These calculated values have been blurred a little, so none is exact.

The entry for a defect pair of Si incorporated on the B sublattice and Mg incorporated on the B sublattice in h-BN (P63/mmc, #194) records the approximate r2SCAN binding energy of the complex for Mg_B^{•} + Si_B^{•} -> (Mg_B-Si_B)^{••} (energy cost of separating the pair) as -0.17 eV.
Question: For W on In's site next to Zn on Ga's site in InGaZnO4 (P2/m, an ordered alloy) (remark: W_In(+3) may not be converged), what is the binding energy of the complex for W_In^{•••} + Zn_Ga′ -> (W_In-Zn_Ga)^{••} (energy cost of separating the pair) in approximate PBE0? Answer: about 0.6 eV.
At the approximate r2SCAN level, the binding energy of the complex for Sb_Ge^{•} + V_Ge′′′′ -> (Sb_Ge-V_Ge)′′′ (energy cost of separating the pair) for Sb on Ge's site next to a vacancy of Ge in diamond-cubic Ge (Fd-3m) is about 1.41 eV.
The table lists the approximate HSE06 binding energy of the complex for C_Si^{×} + V_Si^{×} -> (C_Si-V_Si)^{×} (energy cost of separating the pair) for a defect pair of a vacancy on the Si sublattice and C incorporated on the Si sublattice in zinc-blende Si0.5Ge0.5 (ordered arrangement of the alloy atoms) (remark: C_Si–v_Si(0) can rearrange into a lower defect; C_Si–v_Si can rearrange into a lower defect; C_Si(0) can rearrange into a lower defect) as -0.01 eV.
If approximate PBE0 is used for a defect pair of Ge incorporated on the Si sublattice and C incorporated on the O sublattice in alpha-quartz SiO2 (P3221, #154) (remark: C_O–Ge_Si can rearrange into a lower defect), the resulting binding energy of the complex for C_O′ + Ge_Si^{×} -> (C_O-Ge_Si)′ (energy cost of separating the pair) is about 0.96 eV.
Result for a defect pair of interstitial H and Al incorporated on the Hf sublattice in monoclinic HfO2 (P21/c, #14), approximate HSE06 level, binding energy of the complex for Al_Hf′ + H_i′ -> (Al_Hf-H_i)′′ (energy cost of separating the pair): -0.10 eV.
Note on a defect pair of Bi at a substitutional site and B at a substitutional site in diamond cubic Si: binding energy of the complex for Fermi energy at the conduction band edge (energy cost of separating the pair) with approximate HSE06 is about 0.6 eV.
Result for Cl on S's site next to F on S's site in 2H-MoS2 (P63/mmc), approximate HSE06 level, binding energy of the complex for Fermi energy at the conduction band edge (energy cost of separating the pair): 0.66 eV.
As for a defect pair of Zn incorporated on the Al sublattice and Si incorporated on the Al sublattice in α-Al2O3, the binding energy of the complex for Si_Al′ + Zn_Al′ -> (Si_Al-Zn_Al)′′ (energy cost of separating the pair) with approximate r2SCAN comes out at 0.11 eV.
In the case of an oxygen divacancy in rhombohedral LaAlO3, the binding energy of the complex for Fermi energy at mid-gap (energy cost of separating the pair) from approximate HSE06 is about -0.49 eV.
